Estimates for ideal, clean interfaces

Formula & Theory & Remark & Ideal work of separation [J/m2] \\
\hline
Pd(111) deposited on TiAl-terminated Ti$_{3}$AlN(001) & ML-predicted r²SCAN+rVV10 & this method has passed no lab check, and failed one on pairs that react & 4.57 \\
I4/mmm La$_{2}$BiO$_{2}$(101) with a Pm-3m RuAl(100) overlayer & ML-predicted r²SCAN+rVV10 & - & 2.59 \\